Machine-learning estimates, not calculations

tetragonal TiAl(101)/cubic Rb$_{2}$O(111) interface
functional: surrogate r2SCAN+rVV10
remark: this method failed a lab check: work of separation
work of separation: 0.48 J/m²

tetragonal Nb$_{3}$B$_{2}$(111)/tetragonal MnIr(101) interface
functional: surrogate r2SCAN+rVV10
work of separation: 4.43 J/m²

cubic TiRu(100)/hexagonal CdSe(11$\bar{2}$0) interface
functional: surrogate r2SCAN+rVV10
remark: this method failed a lab check: work of separation
work of separation: 1.97 J/m²

hexagonal TiB$_{2}$(0001)/tetragonal BaSrTi$_{2}$O$_{6}$(100) [perovskite (110)] interface
functional: surrogate r2SCAN+rVV10
remark: this method failed a lab check: work of separation
work of separation: 2.86 J/m²

R-3c LaCuO3(11-20) on Cmc21 ZrGeTe4(010)
functional: surrogate r2SCAN+rVV10
remark: this method failed a lab check: work of separation
work of separation: 0.5 J/m²

cubic YIr$_{2}$(111)/cubic LuS(100) interface
functional: surrogate r2SCAN+rVV10
work of separation: 2.35 J/m²

Fm-3m Li2S(111) on Cmcm La3TaO7(110)
functional: surrogate r2SCAN+rVV10
work of separation: 1.48 J/m²

R3m NiS(02-21) on Pm-3m NbIr3(110)
functional: surrogate r2SCAN+rVV10
work of separation: 3.29 J/m²

tetragonal Cu$_{2}$CdSnS$_{4}$(001)/monoclinic Al$_{2}$O$_{3}$(100) interface
functional: surrogate r2SCAN+rVV10
work of separation: 0.41 J/m²

Ruddlesden-Popper Ca$_{3}$Ti$_{2}$O$_{7}$(110)/hexagonal AlN(11$\bar{2}$0) interface
functional: surrogate r2SCAN+rVV10
work of separation: 2.17 J/m²

cubic LaMg(110)/hexagonal TiSe(10$\bar{1}$0) interface
functional: surrogate r2SCAN+rVV10
work of separation: 1.57 J/m²

I4/mmm In(001) on Cmcm TiSi2(021)
functional: surrogate r2SCAN+rVV10
work of separation: 1.4 J/m²

P6/mmm YCu5(0001) on Pnma PbCl2(001)
functional: surrogate r2SCAN+rVV10
remark: this method failed a lab check: work of separation
work of separation: 1.06 J/m²

Fm-3m Pd(111) on Fm-3m Ag(111)
functional: surrogate r2SCAN+rVV10
work of separation: 3 J/m²

Fm-3m Pd(111) on P63/mmc Os(10-10)
functional: surrogate r2SCAN+rVV10
work of separation: 4.98 J/m²

tetragonal TiGa$_{3}$(112)/β-Mo$_{2}$N(100) interface
functional: surrogate r2SCAN+rVV10
work of separation: 2.95 J/m²